Estimates from a network trained on simulations for known or invented materials (not calculations)

| Formula | Method | Remark | Interfacial work of separation [J/m2] |
|---|---|---|---|
| two-layer HfGeTe3 | ML-r2SCAN+rVV10 | this method failed a lab check | 0.31 |
| two-layer CdTe | ML-r2SCAN+rVV10 | this method failed a lab check | 0.27 |
| two-layer CaBi2O4 | ML-r2SCAN+rVV10 | this method failed a lab check | 0.36 |
| two-layer VFe2Te2 | ML-r2SCAN+rVV10 | this method failed a lab check | 0.37 |
| two-layer TaFe2Se2 | ML-r2SCAN+rVV10 | this method failed a lab check | 0.36 |
| bilayer TaTe2 | ML-r2SCAN+rVV10 | this method failed a lab check | 0.41 |
| bilayer 1T-Nb2CS2 | ML-r2SCAN+rVV10 | this method failed a lab check | 0.39 |
| bilayer SnBi2S4 | ML-r2SCAN+rVV10 | this method failed a lab check | 0.28 |
| two-layer ZnI2O4 | ML-r2SCAN+rVV10 | this method failed a lab check | 0.60 |
| two-layer PbPO3F | ML-r2SCAN+rVV10 | this method failed a lab check | 0.35 |
| bilayer VPS4 | ML-r2SCAN+rVV10 | this method failed a lab check | 0.25 |
| two-layer LiTa2S4 | ML-r2SCAN+rVV10 | this method failed a lab check | 0.39 |
| two-layer Ru3BiSe8 | ML-r2SCAN+rVV10 | this method failed a lab check | 0.48 |
| two-layer InTeBr | ML-r2SCAN+rVV10 | this method failed a lab check | 0.20 |
| two-layer TaFeTe2 | ML-r2SCAN+rVV10 | this method failed a lab check | 0.36 |
| two-layer CoSe | ML-r2SCAN+rVV10 | this method failed a lab check | 0.38 |
| two-layer Al3S4 | ML-r2SCAN+rVV10 | this method failed a lab check | 0.30 |
| two-layer TaFe2Te3 | ML-r2SCAN+rVV10 | this method failed a lab check | 0.34 |
| two-layer MnAs2S4 | ML-r2SCAN+rVV10 | this method failed a lab check | 0.30 |
| bilayer CdSeO3(H2O) | ML-r2SCAN+rVV10 | this method failed a lab check | 0.26 |
| two-layer CuS | ML-r2SCAN+rVV10 | this method failed a lab check | 0.38 |
| two-layer Nb3TeI7 | ML-r2SCAN+rVV10 | this method failed a lab check | 0.26 |
| two-layer NbS2Br2 | ML-r2SCAN+rVV10 | this method failed a lab check | 0.22 |
| bilayer black H | ML-r2SCAN+rVV10 | this method failed a lab check | 0.32 |